Surrogate-model predictions

monoclinic Ga2O3, complex of the C interstitial and a substitutional Mg impurity at the Ga site / ML-predicted HSE06 / binding energy ((Mg_Ga–C_i)^{-} from Mg_Ga^{-} + C_i^{0}, isolated defects minus complex): 0.31 eV
anatase (TiO2), complex of a substitutional Zr impurity at the Ti site and a substitutional Mg impurity at the Ti site / ML-predicted HSE06 / binding energy ((Mg_Ti–Zr_Ti)^{+} from Mg_Ti^{+} + Zr_Ti^{0}, isolated defects minus complex): 0.07 eV
diamond cubic Si (space group Fd-3m), P on Si's site next to interstitial Si / ML-estimated HSE06 (remark: shallow levels aren't counted) / (+/0) defect level above the top of the valence band: 0.44 eV
bulk 2H-WSe2, interstitial S diffusion, net charge 0 / ML-estimated HSE06 / migration barrier: 1.01 eV
h-BN (space group P63/mmc), Ca on B's site next to Si on B's site / ML-HSE06 (remark: shallow levels aren't counted) / (+/0) defect level below the bottom of the conduction band: 4.18 eV
cuprite Cu2O, interstitial Ag diffusion, singly positive / estimated r2SCAN / migration barrier: 0.29 eV
alpha-quartz SiO2 (space group P3221), Al on Si's site next to Na on Si's site / ML-predicted HSE06 (remark: shallow levels aren't counted) / (0/-) defect level above the top of the valence band: 2.24 eV
monoclinic HfO2 (space group P21/c), Ba on Hf's site next to La on Hf's site / ML-estimated HSE06 / binding energy (EF at midgap, isolated defects minus complex): -0.08 eV
zinc blende GaAs, complex of a substitutional Zr impurity at the Ga site and a substitutional Hf impurity at the Ga site / ML-HSE06 (remark: shallow levels aren't counted) / (2+/0) defect level above the top of the valence band: 1.27 eV
rutile SnO2, complex of the Co interstitial and a substitutional Zn impurity at the Sn site / ML-HSE06 (remark: shallow levels aren't counted) / (3+/2+) defect level above the top of the valence band: 0.01 eV
hafnon (HfSiO4), complex of a substitutional Nb impurity at the Si site and a substitutional Cd impurity at the Si site / surrogate HSE06 / binding energy ((Cd_Si–Nb_Si)^{0} from Cd_Si^{-} + Nb_Si^{+}, isolated defects minus complex): 0.55 eV
InGaZnO4 (space group P2/m), Sn on Ga's site next to Ti on Zn's site, an ordered alloy / surrogate HSE06 / binding energy (neutral pair from neutral constituents, isolated defects minus complex): -0.6 eV